Output of a DFT surrogate for real and hypothetical materials (not first-principles results)

When C₄H₁₆N₁₀O₆S in P-1 is calculated with ML-r2SCANh (remark: without LO-TO splitting), the highest Γ-point phonon frequency is 3572 1/cm.
We ran ML-r2SCAN meta-GGA on Pd₂Zn in Fd-3m (remark: without LO-TO splitting) and found that its highest Γ-point phonon frequency is 228 1/cm.
When LiPO3 in P21/c is calculated with ML-r2SCAN meta-GGA (remark: without LO-TO splitting), the highest Γ-point phonon frequency is 1301 1/cm.
When Eu₂O₆SrTh in Pmn2₁ is calculated with ML-HSE06 hybrid DFT (remark: without LO-TO splitting), the highest Γ-point phonon frequency is 619 1/cm.
We ran ML-r2SCAN+U on Ba₂CoPu₂S₇ in C2/c (remark: without LO-TO splitting) and found that its highest Γ-point phonon frequency is 354 1/cm.
We ran ML-r2SCANh on PO2 in I41/a (remark: without LO-TO splitting) and found that its highest Γ-point phonon frequency is 1313 1/cm.
When AlRuY₄ in C2/c is calculated with ML-r2SCAN meta-GGA (remark: without LO-TO splitting), the highest Γ-point phonon frequency is 223 1/cm.
We ran ML-r2SCAN meta-GGA on AgBiO₈W₂ in I-4 (remark: without LO-TO splitting) and found that its highest Γ-point phonon frequency is 915 1/cm.
When AlSbO4 in P21/c is calculated with ML-r2SCAN meta-GGA (remark: without LO-TO splitting), the highest Γ-point phonon frequency is 828 1/cm.
We ran ML-r2SCAN meta-GGA on Al₅BPt₄Y in Imm2 (remark: without LO-TO splitting) and found that its highest Γ-point phonon frequency is 640 1/cm.
When Ca₂F₆Sr in P-6 is calculated with ML-r2SCAN+rVV10 (remark: without LO-TO splitting), the highest Γ-point phonon frequency is 409 1/cm.
When Ba2HoRuO6 in C2/m is calculated with ML-r2SCAN meta-GGA (remark: without LO-TO splitting), the highest Γ-point phonon frequency is 776 1/cm.
When NdTaS in Pnma is calculated with ML-r2SCAN meta-GGA (remark: without LO-TO splitting), the highest Γ-point phonon frequency is 311 1/cm.
We ran ML-r2SCAN meta-GGA on BaBi₄O₆ in P4/mmm (remark: without LO-TO splitting) and found that its highest Γ-point phonon frequency is 547 1/cm.
We ran ML-r2SCAN meta-GGA on LaYO3 in P21/c (remark: without LO-TO splitting) and found that its highest Γ-point phonon frequency is 605 1/cm.
When Ag2TiO3 in R-3c is calculated with ML-HSE06 hybrid DFT (remark: without LO-TO splitting), the highest Γ-point phonon frequency is 719 1/cm.